Properties predicted by machine learning for known or invented materials.

When CrSe3 [P3m1] is calculated with ML-r2SCAN+rVV10, the free-carrier plasma frequency is 1.67 eV.
We ran ML-r2SCAN+rVV10 on Ba5Sn2As6 [P1] (at 300 K) and found that its lattice contribution to thermal conductivity in the isotopically pure limit is 0.85 W m⁻¹ K⁻¹.